H₃Ir₂O₂RuS₄ (space group P3, #143) was studied in ML-r2SCAN+rVV10, where its electron effective mass m* equals 1.16 m_0.
Within ML-DFT-r2SCAN, AuIn₅Mg₄ (space group P1̄, #2) is found to have a plasma frequency ω_p of 6.96 eV.
Zr4ReSi22Ni4Mo7 (space group Pmm2) was studied in ML-DFT-r2SCAN, where its estimated energy gap equals 0.00 eV.
A Nb_Zr center in O₃RaZr (space group Pm3̄m, #221) was studied in ML-r2SCAN with HSE06 band edges (remark: further charges may be stable), where its charge-state transition level (1+/0) referenced to the VBM equals 3.79 eV.
Ge₂RhV₃ (space group P6₃/mmc, #194) was studied in ML-DFT-r2SCAN, where its plasma frequency ω_p equals 2.83 eV.
2L-HfNiSeO₆ was studied in ML-r2SCAN+rVV10 (remark: this method failed a lab check), where its separation energy per unit area equals 0.419 J/m2.
Tl2NaVBr6 (space group Fm-3m) was studied in ML-r2SCAN+U+rVV10, where its electron effective mass m* equals 5.4 m_0.
a-Fe–Co–Ta–B (65 at.% Fe, 12 at.% Co, 10 at.% Ta and 13 at.% B) was studied in ML-DFT-r2SCAN (remark: a learned potential made the glass), where its per-atom formation energy equals 0.05 eV atom⁻¹.
the interface between Pd(001) and Ta-terminated Ta₂AlC(0001) was studied in ML-r2SCAN+rVV10 (remark: this method failed a lab check), where its interface separation energy equals 5.79 J/m2.
Within ML-r2SCAN+rVV10, Hf₂SiTe₁₀ (space group P2₁2₁2, #18) is found to have an effective mass (holes) of 0.83 m_0.
Au₆BiGaSb (space group P3̄1c, #163) was studied in ML-DFT-r2SCAN, where its bulk modulus K equals 95 GPa.
Within ML-r2SCAN+rVV10, the cubic Au(111)/tetragonal AgInSe₂(101) interface (remark: this method failed a lab check) is found to have a work of separation per unit area of 1.02 J/m2.
Within ML-DFT-r2SCAN, La₂Pd₃RhSi₄ (space group P4̄m2, #115) is found to have an estimated energy gap of 0.00 eV.
Within ML-DFT-r2SCAN, B₆Be₂BrCl₂NaO₁₈Sr₄Zr₂ (space group P4₂nm, #102) is found to have a high-frequency dielectric constant ε_∞ (r2SCAN) of 2.93.
Within ML-DFT-r2SCAN, P₂Zr₃ (space group I4₁/amd, #141) is found to have a formation energy per atom of -1.34 eV atom⁻¹.
I₄Pu₃S₄Tl₃ (space group Fm3̄m, #225) was studied in ML-r2SCAN+rVV10, where its estimated energy gap equals 0.56 eV.
Within ML-DFT-r2SCAN, a (112̄) slab of Fe₂₀Ni₃TaZr₁₆ (space group C2/m, #12) is found to have a surface formation energy of 2.25 J/m2.
P63/mmc Nb2GaC(10-10) on Fd-3m Si(111) was studied in ML-r2SCAN+rVV10 with HSE06 band edges (remark: this method failed a lab check), where its Schottky barrier Φ_n equals 0.53 eV.
Within ML-DFT-r2SCAN, the (101) surface of HoZn2Ge2 (space group I4/mmm) is found to have a vacuum work function of 3.60 eV.
Within ML-DFT-r2SCAN, AgCoLa₄Mg₈NiSi (space group P4/nmm, #129) is found to have a formation energy per atom of -0.20 eV atom⁻¹.
non-crystalline Ge₀.₄₃Sn₀.₃₆Zn₀.₂₁Ox was studied in ML-DFT-r2SCAN (remark: a learned potential made the glass), where its static dielectric constant ε_0 equals 11.5.
NaHSb2O6 (space group P21/c) was studied in ML-DFT-r2SCAN, where its electron effective mass m* equals 0.40 m_0.
Within ML-r2SCAN and r2SCAN+rVV10, As₆CsNaSi₅Sn (space group P2₁/m, #11) is found to have a low-frequency dielectric constant of 10.3.
Within ML-r2SCAN+rVV10, GeLi₂O₄Ra (space group I4̄2m, #121) is found to have an average lattice thermal conductivity κ_L at 300 K without isotope scattering (Boltzmann transport equation, r2SCAN) of 3.9 W/m-K.
the interface between Zn(0001) and LiYF₄(112) was studied in ML-r2SCAN+rVV10 with HSE06 band edges, where its Schottky barrier Φ_n equals 3.82 eV.
Within ML-r2SCAN+rVV10, RbRaPO4 (space group Pnma) is found to have a formation energy per atom of -2.90 eV atom⁻¹.
Within ML-DFT-r2SCAN, CuPt (space group Pm-3m) (remark: without LO-TO splitting) is found to have a highest optical phonon frequency at Γ of 194 cm-1.
a film of largely disordered Zn₃Zr on HfO₂ was studied in ML-DFT-r2SCAN (remark: a learned potential made the glass), where its rigid work of separation equals 2.45 J/m2.
Hf₄Mn₃Ru (space group P4/mmm, #123) was studied in ML-DFT-r2SCAN, where its ρ(300 K) equals 26.9 micro-ohm cm.
Mgᵢ diffusion in Cl₂Mg (space group I4₁/amd, #141) (ion charge: 2, path: the easiest) was studied in ML-HSE06 on a learned potential's paths, where its diffusion energy barrier equals 0.69 eV.
Within ML-DFT-r2SCAN, non-crystalline Ge₀.₅₁In₀.₄₉Ox (remark: a learned potential made the glass) is found to have a static dielectric constant ε_0 of 11.9.
AgF₆Th (space group P4₂/mcm, #132) was studied in ML-r2SCAN+U, where its electron effective mass m* equals 3.9 m_0.